Surrogate-model predictions for materials that may not exist.

When Zn2GeF6 (space group #84) is calculated with ML-r²SCAN, the average electron effective mass is 0.9 m₀.

When RbAcSiTe4 (space group P21/m) is calculated with ML-r2SCAN+rVV10, the average electron effective mass is 0.7 m₀.